Estimates from a network trained on simulations for real and hypothetical materials (not simulated directly):

formula	method	remark	electron barrier [eV]
GaN(000$\bar{1}$) contacted by ZrCr$_2$	ML-r²SCAN with HSE06 band edges	this method failed a lab check	0.79
IrSn2 on c-BN(001)	ML-r²SCAN with HSE06 band edges	this method failed a lab check	3.40